These calculated values have been blurred a little, so none is exact

Crystal, Symmetry, Case, Theory, Remark, Result
α-quartz silica, P3221, B-for-Si substitution complexed with a N-for-O substitution, approximate HSE06, -, binding energy E_b for B_Si⁻ + N_O⁻ ⇌ (B_Si–N_O)²⁻ (energy released on pairing) -1.48 eV
hafnon (hafnium silicate), -, N-for-O substitution complexed with a Ti-for-Hf substitution, approximate HSE06, -, binding energy E_b for neutral defects (energy released on pairing) 0.3 eV
monoclinic zirconia, -, Al-for-Zr substitution complexed with a Ta-for-Zr substitution, approximate HSE06, -, binding energy E_b for Al_Zr⁻ + Ta_Zr⁺ ⇌ (Al_Zr–Ta_Zr)⁰ (energy released on pairing) -0.12 eV
CuAu-I ordered InGaAs2, P-4m2, "vacancy of As next to a vacancy of Ga, an ordered alloy", approximate HSE06, v_Ga can rearrange into a lower defect, binding energy E_b for neutral defects (energy released on pairing) 2.27 eV